Machine-learning estimates for possibly hypothetical materials (not simulated directly).

crystal, symmetry, system, functional, heat capacity weighted anharmonic linewidth percent of frequency
Sr4SO3, "P2/c, No. 13", 300 K, ML-r2SCAN+rVV10, 2.72
cubic Ag2MoO4, -, 300 K, ML-r2SCAN+U, 7.90
B3AsO6, "P2_12_12_1, No. 19", 300 K, ML-r2SCAN, 3.78
AgSrF6, "P2_1/c, No. 14", 300 K, ML-r2SCAN+U, 4.82
Al5P3S3, "Pmm2, No. 25", 300 K, ML-r2SCAN+rVV10, 0.47
PbFeF6, "P-1, No. 2", 300 K, ML-r2SCAN+U, 5.73
NiGa(BO3)2, "P-1, No. 2", 300 K, ML-r2SCAN+U, 1.06
TeO3, P63, at 300 K, ML-r2SCAN, 0.72
CsK3YCr3Te4Se4, "F-43m, No. 216", 300 K, ML-r2SCAN+rVV10, 2.36
Cs3YBi2S6, "C2/m, No. 12", 300 K, ML-r2SCAN+rVV10, 4.93
La4Ga4Te3SO24, "P-31c, No. 163", 300 K, ML-r2SCAN, 1.98
Ac2HgOsO8, C2/m, at 300 K, ML-r2SCAN, 2.61
Gd2NbO5, "C2/m, No. 12", 300 K, ML-r2SCAN, 3.09
Cs4HgSb2, "R-3m, No. 166", 300 K, ML-r2SCAN+rVV10, 4.90
SrBe2BiSb, "P3m1, No. 156", 300 K, ML-r2SCAN+rVV10, 0.63
NiGeSi2O7, "Cm, No. 8", 300 K, ML-r2SCAN, 1.64